Predictions of a model fitted to DFT for known or invented materials (not simulated directly).

* Y7InCo8O24 in P1: ML-r2SCAN (remark: without LO-TO splitting) top zone-centre optical mode 676 1/cm
* RbEuP3O9 in P-6c2: ML-r2SCAN (remark: without LO-TO splitting) top zone-centre optical mode 1274 1/cm
* FrCs2As3H12O3 in P-1: ML-r2SCAN (remark: without LO-TO splitting) top zone-centre optical mode 3315 1/cm
* Sr4La3ScTe10 in Pm-3n: ML-r2SCAN (remark: without LO-TO splitting) top zone-centre optical mode 182 1/cm
* BaCdP2O7 in P-1: ML-r2SCAN (remark: without LO-TO splitting) top zone-centre optical mode 1170 1/cm
* AgCr2SbTe2 in P31m: ML-r2SCAN+rVV10 (remark: without LO-TO splitting) top zone-centre optical mode 230 1/cm
* TlCrP2S7 in Imm2: ML-r2SCANh (remark: without LO-TO splitting) top zone-centre optical mode 641 1/cm
* Tl2Sn2Te5 in C2/c: ML-r2SCAN+rVV10 (remark: without LO-TO splitting) top zone-centre optical mode 181 1/cm
* Ti2NiPdSn2 in Pm: ML-HSEsol (remark: without LO-TO splitting) top zone-centre optical mode 266 1/cm
* Sc3GaBN4 in R3: ML-r2SCAN (remark: without LO-TO splitting) top zone-centre optical mode 1061 1/cm
* Na4LiOsO6 in P42/mmc: ML-r2SCAN (remark: without LO-TO splitting) top zone-centre optical mode 797 1/cm
* HgMn2(P2O7)2 in R3m: ML-r2SCAN+U (remark: without LO-TO splitting) top zone-centre optical mode 1248 1/cm